Surrogate-model predictions

compound	space group	system	functional	remark	result
zinc-blende SiGe	F-43m	Al_Ge-As_Si pair, an ordered alloy	ML-HSE06	-	defect-pair binding energy for Al_Ge(-1) + As_Si(+1) → Al_Ge–As_Si(0) 0.68 eV
rutile GeO2	-	nearest-neighbour configuration of Sb at a site normally held by Ge and Te at a site normally held by O	ML-estimated HSE06	-	E_B (neutral) -0.03 eV
ZnO	-	substitutional Ge on the Zn sublattice diffusing with a Zn vacancy carrying total charge 0, wurtzite	ML-estimated r2SCAN	-	kinetic barrier to long-range diffusion 1.65 eV
monoclinic ZrO2	-	Fe(Zr) diffusing via V(Zr), q = 0	ML-predicted r2SCAN	-	rate-limiting migration barrier 3.35 eV
wurtzite GaN	P63mc	single Cl atom replacing N and the N monovacancy side by side	ML-predicted HSE06	shallow levels aren't counted	+3/+2 thermodynamic level (from VBM) 1.97 eV
3C-SiC	-	K_Si-O_i pair	estimated HSE06	-	neutral-state association energy 1.51 eV
InGaZnO4	P2/m	substitutional Li on the Ga site paired with the Nb-on-Zn substitution at nearest-neighbour distance, an ordered alloy	ML-HSE06	-	binding energy of the complex formed via Li_Ga(-2) + Nb_Zn(+2) → Li_Ga–Nb_Zn(0) 1.63 eV
cubic BN	-	complex of a single H interstitial and Fe occupying one B site at nearest-neighbour separation	ML-estimated HSE06	shallow levels aren't counted	thermodynamic charge transition level (0/-1) from the valence band 4.85 eV
CuAu-I ordered InGaAs2	P-4m2	Be occupying one Ga site directly beside K substituting for In, an ordered alloy	surrogate HSE06	-	binding energy (Fermi level at the conduction band's bottom) -0.29 eV
beta-Ga2O3	-	extra F atom between lattice sites with one Re atom in place of a host Ga atom as its nearest neighbour	surrogate HSE06	shallow levels aren't counted	0/-1 transition level relative to the CBM (downward) 0.21 eV
hexagonal La2O3	-	As_O-F_O pair	estimated HSE06	-	binding energy (positive if they attract) (As_O(+1) + F_O(+1) → As_O–F_O(+2)) 0.13 eV
HfO2	Pca21	substitutional As on the Hf sublattice next to interstitial Li	ML-predicted HSE06	-	binding energy for As_Hf(-3) + Li_i(-1) → As_Hf–Li_i(-4) 1.05 eV
cuprite Cu2O	-	S on interstitial sites in the 0 charge state	ML-HSE06	-	migration barrier 0.63 eV
Al2O3	C2/m	Si migration by the vacancy mechanism, θ-phase, on O's site, paired with a vacancy of O, charge 0	ML-r2SCAN	-	kinetic barrier to long-range diffusion 3.32 eV
Hf0.5Zr0.5O2 in hafnia's polar orthorhombic form, with Hf and Zr in alternate (001) planes	-	nearest-neighbour configuration of a single Hf vacancy and one Li atom in place of a host Zr atom	surrogate HSE06	shallow levels aren't counted	-5/-7 level below the conduction band minimum 3.01 eV
diamond cubic Si	Fd-3m	Al on Si's site next to a vacancy of Si	surrogate HSE06	shallow levels aren't counted	E(+1/0) − E_VBM 0.21 eV
zinc-blende GaAs	-	extra, interstitial Li atom beside Ge replacing a Ga atom	ML-HSE06	shallow levels aren't counted	(+2/0) level measured from the valence band maximum 1.21 eV
zinc-blende GaP	-	complex of Na in place of one Ga atom and interstitial O	ML-HSE06	-	fixed-charge binding energy for Na_Ga(0) + O_i(0) → Na_Ga–O_i(0) 0.83 eV
cubic diamond (C)	-	Ga on C's site next to Mg on C's site	ML-HSE06	shallow levels aren't counted	ε(+1/0) referenced to the valence band edge 1.11 eV
tetragonal SrTiO3	I4/mcm	first-neighbour pair formed by a vacant O site and Ge occupying one Sr site	ML-estimated HSE06	shallow levels aren't counted	E_C − ε(+4/+2) 1.15 eV
zinc-blende CdTe	F-43m	one Ga atom in place of a host Cd atom paired with a single Zn atom replacing Cd at nearest-neighbour distance	estimated HSE06	-	energy gain upon Ga_Cd(+1) + Zn_Cd(0) → Ga_Cd–Zn_Cd(+1) 0.07 eV
β-Si3N4	-	Ti on the Si sublattice as a nearest neighbour of In at a site normally held by Si	ML-HSE06	-	binding energy when E_F lies at the conduction band's bottom -0.99 eV
germanium	-	Cu atom at an interstitial site beside Cl on the Ge site	ML-predicted HSE06	-	complex binding energy for total charge +1 0.76 eV
rutile SnO2	P42/mnm	Zr-on-Sn substitution directly beside one Cd atom in place of a host Sn atom	surrogate HSE06	-	energy released by the reaction Cd_Sn(+1) + Zr_Sn(0) → Cd_Sn–Zr_Sn(+1) 0.43 eV
hafnon, HfSiO4	-	single Zn atom replacing Hf and the Si monovacancy on neighbouring sites	ML-HSE06	-	binding energy (positive if they attract) (Zn_Hf(+1) + v_Si(0) → Zn_Hf–v_Si(+1)) 1.35 eV
Y3Al5O12	-	Cr in interstitial configuration in charge state +2, garnet	ML-r2SCAN	-	diffusion barrier 0.9 eV
anatase TiO2	I41/amd	Y replacing a Ti atom beside Mn on the Ti site	ML-estimated HSE06	shallow levels aren't counted	+1/0 transition level relative to the CBM (downward) 2.59 eV
bulk 2H-WS2	-	F atom occupying a S site paired with interstitial Mn	estimated HSE06	-	defect-pair binding energy for F_S(0) + Mn_i(+1) → F_S–Mn_i(+1) 0.98 eV
2H-MoS2	-	germanium in place of one molybdenum atom next to a sulfur vacancy	ML-estimated HSE06	shallow levels aren't counted	transition level for -1/-2 relative to the VBM 0.88 eV
zinc-blende InP	-	N_i with charge -3	surrogate r2SCAN	-	migration barrier 1.62 eV
wurtzite BeO	-	Pd interstitial in charge state 0	estimated r2SCAN	-	migration energy 0.72 eV
fluorite CaF2	-	nearest-neighbor pair of a Na atom at an interstitial site and Hf at a Ca site	ML-predicted HSE06	shallow levels aren't counted	(0/-1) level measured from the valence band maximum 9.28 eV